Crystal, Space group, Case, Functional, Remark, Result
monoclinic Ta₅TiC₆, "C2/m, #12", "neutral vacant carbon site, carbon-rich environment", ML-r²SCAN, -, formation energy 0.57 eV
amorphous Si₃₈.₈La₂.₅O₁₃.₅N₄₅.₂, -, -, ML-r2SCAN+rVV10, a learned potential made the glass, density 3.23 g/cm³
Zn2SiS2, P21212, (001) surface, ML-r²SCAN, -, ionization potential 5.17 eV
La2Pd4Sn3Ge, P-4m2, -, ML-r²SCAN, -, formation energy -0.84 eV/atom